A fitted model's guesses for known or invented materials.

Compound & Functional & Remark & Result \\
\hline
Ruddlesden-Popper Ba₂ZrS₄(001)/tetragonal CaHI(001) stack & ML-r2SCAN+rVV10 with HSE06 band edges & - & valence band discontinuity ΔE_v (positive if higher in Ba₂ZrS₄) 1.75 eV \\
monoclinic Ga₂O₃(100)/trigonal CaMg₂N₂(0001) stack, lattice match 2 & ML-r2SCAN+rVV10 with HSE06 band edges & - & valence band discontinuity ΔE_v (positive if higher in Ga₂O₃) -3.17 eV \\
rock-salt KF(100)/perovskite YScO₃(100) stack & ML-r2SCAN+rVV10 with HSE06 band edges & - & valence band discontinuity ΔE_v (positive if higher in KF) -3.20 eV \\
I4/mcm TlInSe2(100) on R-3m CuInO2(01-12) & ML-r2SCAN+rVV10 with HSE06 band edges & - & valence band discontinuity ΔE_v (positive if higher in TlInSe₂) 0.06 eV \\
F-43m ZnSe(110) on Pa-3 FeS2(100) & ML-r2SCAN+rVV10 with HSE06 band edges & - & valence band discontinuity ΔE_v (positive if higher in ZnSe) 0.34 eV \\
Fm-3m PbSe(100) on Cmcm YBO3(100) & ML-r2SCAN+rVV10 with HSE06 band edges & - & valence band discontinuity ΔE_v (positive if higher in PbSe) 3.25 eV \\
P63/mmc MnTe(0001) on P42/mnm TiO2(110) & ML-r2SCAN+rVV10 with HSE06 band edges & - & valence band discontinuity ΔE_v (positive if higher in MnTe) 2.68 eV \\
tetragonal HfO₂(001)/orthorhombic Cs₂S₃(010) stack & ML-r2SCAN+rVV10 with HSE06 band edges & - & valence band discontinuity ΔE_v (positive if higher in HfO₂) -3.47 eV \\
P42/mnm GeO2(100) on Pm-3m KMnF3(100) & ML-r2SCAN+rVV10 with HSE06 band edges & - & valence band discontinuity ΔE_v (positive if higher in GeO₂) -1.55 eV \\
tetragonal SrMoO₄(112)/cubic BaSnO₃(100) stack & ML-r2SCAN+rVV10 with HSE06 band edges & - & valence band discontinuity ΔE_v (positive if higher in SrMoO₄) -1.30 eV \\
cubic CuI(110)/trigonal HfS₂(0001) stack, lattice match 2 & ML-r2SCAN+rVV10 with HSE06 band edges & - & valence band discontinuity ΔE_v (positive if higher in CuI) 1.12 eV \\
cubic GeTe(100)/perovskite CaSnO₃(001) stack & ML-r2SCAN+rVV10 with HSE06 band edges & - & valence band discontinuity ΔE_v (positive if higher in GeTe) 3.90 eV \\
Pnma Sr3SiO(100) on F-43m InAs(110) & ML-r2SCAN+rVV10 with HSE06 band edges & - & valence band discontinuity ΔE_v (positive if higher in Sr₃SiO) 0.55 eV \\
cubic GeTe(100)/cubic BaMoO₃(100) stack & ML-r2SCAN+rVV10 with HSE06 band edges & - & valence band discontinuity ΔE_v (positive if higher in GeTe) 1.18 eV \\
rhombohedral Bi₂Te₃(0001)/cubic ErNiSb(110) stack & ML-r2SCAN+rVV10 with HSE06 band edges & 4f levels left out & valence band discontinuity ΔE_v (positive if higher in Bi₂Te₃) -0.81 eV \\
Fddd InOF(101) on R-3 CrGeTe3(0001) & ML-r2SCAN+rVV10 with HSE06 band edges & - & valence band discontinuity ΔE_v (positive if higher in InOF) -2.59 eV \\